Machine-learning estimates, not calculations

With ML-r2SCAN+rVV10, we obtain for monoclinic Ni3Sn4 (100) deposited on hexagonal LaZn5 (11-21) an ideal work of separation of 2.5 J/m^2.